Estimated by a model fitted to DFT

P21/m MoTe2(001) on Cmcm Pd3S(001) by ML-r2SCAN+rVV10 -> work of separation 1.36 J/m²
Pt(111)–rock salt-type KBr(001) interface by ML-r2SCAN+rVV10 (remark: this method failed a lab check: a work of adhesion's change between two substrates) -> work of separation 0.61 J/m²
trigonal CaMg2As2(0001)/orthorhombic AlGaN2(100) [wurtzite (11-20)] by ML-r2SCAN+rVV10 -> work of separation 1.55 J/m²
tetragonal NbPd3(101)/orthorhombic RuB2(100) by ML-r2SCAN+rVV10 -> work of separation 4.66 J/m²